ML estimates for real and hypothetical materials (not calculations)

ML-HSE06 run on glassy LaMgON (28.4 at.% La, 18.2 at.% Mg, 38.4 at.% O and 14.9 at.% N) (remark: a learned potential made the glass) finished: estimated E_gap (incl. tail states) = 3.04 eV
ML-r2SCAN run on amorphous Ge44Ti23La19Bi14 oxide (remark: a learned potential made the glass) finished: dielectric constant κ (static) = 16.3
ML-r2SCAN run on Ca₃Mg₃Ti₅Ge₅O₄ (space group P2₁/c), (010) facet finished: surface energy = 1.18 J m-2
ML-r2SCAN run on Ag4MgO6 (space group R-3m) finished: bulk modulus B0 = 84 GPa
ML-HSE06+D3 run on AgHgTeCl (space group Pmma) finished: estimated energy gap = 1.94 eV
ML-r2SCAN+rVV10 with HSE06 band edges run on SrS₂(112) [I4/mcm]/ZrMo₂O₈(20-1) [C2/c] finished: valence band lineup (SrS₂ measured from ZrMo₂O₈) = 3.66 eV
ML-r2SCAN run on Ba₃PdO (space group Pna2₁) finished: formation enthalpy = -1.29 eV atom⁻¹
ML-r2SCAN run on HfNiBi (space group F-43m), (110) facet finished: surface energy = 0.83 J m-2
ML-r2SCAN run on crystalline Fe₃MoC₄–amorphous Al₂O₃ interface (remark: a learned potential made the glass) finished: unrelaxed interfacial separation energy per unit area = 1.02 J m-2
ML-r2SCAN run on BaAu₂O₂ (space group I4₁/amd) finished: ε∞ = 6.02
ML-r2SCAN run on AgGa₂O(BiO₃)₂ (space group C2) finished: mh = 5.7 mₑ
ML-r2SCAN run on ZrPbBr4F2 (space group P-1) finished: me* = 2.38 mₑ